None of the values below was calculated or measured; each is a machine-learned estimate of what the named method would yield. Some random noise has been added.

ML-estimated r2SCAN+rVV10 puts the relaxed work of separation (cost per unit area of detaching the film, with the impurity on the more favourable face) for Pb(111) on Ti-ended Ti5Si3(10-11) (Mn5Si3 structure) with 6.6e14 H atoms per square centimetre where the two meet (remark: this method has passed no lab check, and failed one on pairs that react) at 1.2 J/m2.
The ML-estimated r2SCAN+rVV10 relaxed separation work (lower of the values for leaving the impurity on the film or on the substrate) for Al-ended aluminium diboride-type AlB2(0001) coated with In(101), with H at a dose of 5.7e14 cm^-2 at the boundary (remark: this method has passed no lab check, and failed one on pairs that react) is 0.8 J/m2.
Question: For the Sn(100)-on-Si-ended Ti3SiC2(0001) (312 MAX structure) interface carrying B at a dose of 8.2e14 cm^-2 (remark: not checked against measurements), what is the interfacial work of separation in ML-estimated r2SCAN? Answer: about 1.0 J/m².
In this work, the relaxed separation work (lower of the values for leaving the impurity on the film or on the substrate) for the Pt(001)/Pd-ended PdCoO2(0001) (delafossite structure) boundary decorated with H at a coverage of 0.91 ML (remark: this method has passed no lab check, and failed one on pairs that react) at the ML-estimated r2SCAN+rVV10 level is 3.39 J/m².
As for the Pt(111)/rock salt-type VN(001) boundary decorated with 9.8e14 H atoms per square centimetre (remark: not checked against measurements), the relaxed interfacial work of separation with ML-estimated r2SCAN comes out at 0.7 J/m2.
ML-estimated r2SCAN+rVV10 predicts the relaxed work of separation for RuO2(110) (rutile structure) coated with Ni(001), with S at a dose of 1.1e15 cm^-2 at the boundary (remark: this method has passed no lab check, and failed one on pairs that react) to be about 0.87 J/m².
The ML-estimated r2SCAN functional places the relaxed film-substrate work of separation for Cu(111) bonded to Nb-ended NbB2(0001) (aluminium diboride structure) with N at 5.3 atoms per nm² in between (remark: not checked against measurements) at 2.6 J/m².
Our ML-estimated r2SCAN+rVV10 estimate of the relaxed separation energy per unit area for MgO(001) (rock salt structure) coated with W(110), with 3.4e14 C atoms per square centimetre at the boundary (remark: this method failed a lab check: a work of adhesion's change between two substrates) is 0.7 J/m2.
Result for a film of Rh(001) on Ga2O3(11-20) (corundum structure) with 2/3 ML of Cl at the interface (remark: this method failed a lab check: a work of adhesion's change between two substrates), ML-estimated r2SCAN+rVV10 level, work of separation (relaxed, with the impurity staying on whichever surface gives the lower energy): 0.2 J/m².
The ML-estimated r2SCAN number for the work of separation after relaxation of Co(0001) bonded to ScPO4(100) (zircon structure) with N at 0.57 monolayer coverage in between (remark: not checked against measurements) is 0.1 J/m².
According to ML-estimated r2SCAN+rVV10, the work of separation (relaxed separated slabs minus the joined interface, per unit area, with the impurity on its preferred side) for a film of Pt(001) on delafossite-type PtCoO2(11-20) with Cl at 5.8 atoms per nm² at the interface (remark: this method has passed no lab check, and failed one on pairs that react) equals 1.16 J/m².
The table lists the ML-estimated r2SCAN work of separation (relaxed separated slabs minus the joined interface, per unit area, with the impurity on its preferred side) for Ir(111) on RuO2(110) (rutile structure) with B at a coverage of 0.58 ML between them (remark: not checked against measurements) as 3.1 J/m2.
The ML-estimated r2SCAN relaxed film-substrate work of separation for Rh(111) deposited over 0.57 ML of Si on Sr-ended orthorhombic perovskite-type SrHfO3(101) (remark: not checked against measurements) is 1.68 J/m².
If you need the relaxed work of separation (impurity left on the energetically preferred surface) for Mo(110) on bixbyite-type Sc2O3(110) with F at a coverage of 1/4 ML where the two meet (remark: this method failed a lab check: a work of adhesion's change between two substrates), ML-estimated r2SCAN+rVV10 gives 1.7 J/m2.
If you need the work of separation (relaxed separated slabs minus the joined interface, per unit area, with the impurity on its preferred side) for the Al(001)/ReB2(10-10) (rhenium diboride structure) interface with 0.50 ML of Zr (remark: this method has passed no lab check, and failed one on pairs that react), ML-estimated r2SCAN+rVV10 gives 3.7 J/m².
